| Formula | Symmetry | Case | Method | Result |
|---|---|---|---|---|
| InAsO₄ | Cmcm | (011) surface | ML-r2SCAN | adsorption energy of H2O by r2SCAN -1.2 eV |
| CuLaF6 | C2/m | - | ML-r2SCAN and HSE06 | electronic permittivity 2.8 |
| CsSr2BiO5 | Immm | (112) surface | ML-r2SCAN | ionization potential 4.5 eV |
| ZrIr₄Ga₂Ge | P6₃mc | - | ML-HSE06 | predicted band gap 0.0 eV |
| La3Ni2Al9 | Immm | - | ML-r2SCAN | plasma frequency 2.8 eV |
| Fe₃Ir | P4̄b2 | - | ML-r2SCAN | plasma frequency 4.6 eV |
| In₃AlSb₄ | I4̄2m | Al and In on each other's sites, charge: 0 | ML-r2SCAN+rVV10 | energy to exchange two nearby atoms 0.0 eV |
| Sr₂CdAl₄Sn₃ | R3m | - | ML-r2SCAN | plasma frequency 3.9 eV |